Please note that all values here are machine-learned estimates of the indicated method's results, not actual calculations or measurements. Some random noise has been added.

As for a complex of a single In atom replacing Si and interstitial Ru at nearest-neighbour separation in SiGe, ordered as zinc blende (the real alloy is random), the neutral-pair binding energy (positive when the pair is more stable than its separate neutral parts) with surrogate HSE06 comes out at 1.06 eV.
[surrogate r2SCAN+rVV10] The film-substrate work of separation (including relaxation, with the impurity remaining on the surface where it is more stable) for the Ni(001)-on-HfO2(001) (baddeleyite structure) interface carrying Al at an areal density of 11.4 nm^-2 (remark: this method failed a lab check: a work of adhesion's change between two substrates) is 2.1 J/m².
We report the surrogate r2SCAN dopant segregation energy for the Ir (fcc)/Si(111) interface with an extra Ta atom between lattice sites (remark: an idealized interface) as -2.47 eV.
Within surrogate r2SCAN, the segregation energy (dopant energy at the best interface site minus that inside the semiconductor) for substitutional In where ZrNi3 (relaxed from COD 1523228) meets Si(001) (remark: an idealized interface) comes to about -1.0 eV.
Property: binding energy (neutral pair relative to its separate neutral parts, positive if bound); system: the Ta-on-Si substitution as a nearest neighbour of one Ca atom in place of a host Si atom in SiGe; surrogate HSE06 value: about 1.2 eV.
The table lists the surrogate r2SCAN interfacial segregation energy for Sc at an interstitial site at the interface between amorphous Ta0.9Nb0.1O2.5 and Si(001) (remark: an idealized interface; a learned potential made the glass) as about -3.97 eV.
When the TiAl(101)-on-Al-ended 211 MAX-type V2AlC(0001) interface carrying B at an areal density of 4.0 nm^-2 (remark: not checked against measurements) is treated with surrogate r2SCAN, the film-substrate work of separation (including relaxation, with the impurity remaining on the surface where it is more stable) is 2.9 J/m2.
The table lists the surrogate HSE06 total binding energy (fully separated minus clustered, neutral charge states throughout) for a vacancy decorated with one Zn and two As on adjacent substitutional sites in Si as about 5.5 eV.
For Zn occupying one Ge site where AuCu (relaxed from COD 9004223) meets Ge(110) (remark: an idealized interface), surrogate r2SCAN gives the dopant segregation energy (positive if the dopant prefers the semiconductor interior to every interface site) as about -1.15 eV.
For the 1NN complex of P on the Se sublattice with Be substituting for W in monolayer WSe2 (remark: all defects neutral), surrogate HSE06 gives the pairwise binding energy as about 0.73 eV.
Using surrogate r2SCAN, we find that the relaxed separation work (lower of the values for leaving the impurity on the film or on the substrate) for CuAu(101)/V2C(110) (ζ-Fe2N structure) with N at a coverage of 0.64 ML between film and substrate (remark: not checked against measurements) is 0.84 J/m2.
For Sb substituting for Ge next to a single Sc atom replacing Si in SiGe, the surrogate HSE06 neutral-state binding energy is 1.8 eV.
With surrogate HSE06, the interstitial trapping energy (energy before capture minus energy after, neutral charge states throughout) for the Fe_i defect held at a vacancy decorated with two Al on adjacent substitutional sites in Si (Fd-3m) is 2.7 eV.
Modelling interstitial S at the interface of SiGe(110) with an overlayer of ZrGe2 (remark: an idealized interface) with surrogate r2SCAN, one finds that the dopant segregation energy (positive if the dopant prefers the semiconductor interior to every interface site) is -2.08 eV.
The surrogate r2SCAN work of separation for the Ir(111)/wurtzite-type ZnO(10-10) interface with 6.0 atoms/nm² of Cl (remark: not checked against measurements) is 0.07 J/m2.
The predicted dopant segregation energy (best interface site relative to the semiconductor interior, negative if the interface is preferred) for an interface between amorphous ErLaO3 and Si(001) containing an extra Co atom between lattice sites (remark: an idealized interface; a learned potential made the glass), using surrogate r2SCAN, is -0.56 eV.
